HfSnMoSe6 (C2/m) by ML-r2SCAN+rVV10 -> μ_0M 0.008 T